Surrogate-model predictions

ML-estimated r2SCAN+rVV10 predicts that Im-3m Li(111) on P63/mmc Na3P(0001) (remark: this method failed a lab check: work of separation) has a work of separation of 0.93 J/m².
ML-estimated r2SCAN+rVV10 gives a bcc K(110)/cubic Fe(111) stack a work of separation of 0.76 J/m².
ML-estimated r2SCAN+rVV10 predicts that a fcc Cu(110)/ZrSi2-type HfGe2(021) stack has a work of separation of 2.63 J/m².
ML-estimated r2SCAN+rVV10 gives a tetragonal FePt(100)/tetragonal Pd4S(100) stack a work of separation of 3.42 J/m².
ML-estimated r2SCAN+rVV10 predicts that a hexagonal HfB2(10-11)/cubic Ti2C(110) stack has a work of separation of 4.45 J/m².
ML-estimated r2SCAN+rVV10 predicts that a γ′-Cu3Al(100)/α-V2C(111) stack has a work of separation of 3.39 J/m².
ML-estimated r2SCAN+rVV10 gives a trigonal HfTe2(0001)/hexagonal Hf5Ge3(0001) stack a work of separation of 1.5 J/m².
ML-estimated r2SCAN+rVV10 predicts that P63/mmc Tc(10-10) on F-43m TiCoSb(110) (remark: this method failed a lab check: work of separation) has a work of separation of 3.54 J/m².
ML-estimated r2SCAN+rVV10 predicts that an orthorhombic NiSi(111)/wurtz-stannite Cu2ZnSiS4(110) stack (remark: this method failed a lab check: work of separation) has a work of separation of 1.14 J/m².
ML-estimated r2SCAN+rVV10 gives a hexagonal TiB2(10-11)/orthorhombic Hf3AlN(001) stack a work of separation of 3.66 J/m².
ML-estimated r2SCAN+rVV10 gives a trigonal CaI2(0001)/tetragonal CuGaS2(110) stack a work of separation of 0.19 J/m².
ML-estimated r2SCAN+rVV10 predicts that a cubic HoTl(100)/hexagonal Nb5N6(10-10) stack has a work of separation of 4.29 J/m².